Estimates for ideal, clean interfaces

- BaZnO2(10-10)/Te(10-10) junction: ML-r2SCAN+rVV10 work of separation (WoS) 0.67 J/m2
- CuPd(110) on top of Al-terminated LiAlO2(101): ML-r2SCAN+rVV10 (remark: this method failed a lab check: a work of adhesion's change between two substrates) interfacial cleavage energy 1.41 J/m2
- ZrSiS(001)/ZrSi(001) junction: ML-r2SCAN+rVV10 work of separation (WoS) 1.34 J/m2
- W2C(010)/CsS(011) junction: ML-r2SCAN+rVV10 (remark: this method failed a lab check: work of separation) work of separation (WoS) 1.56 J/m2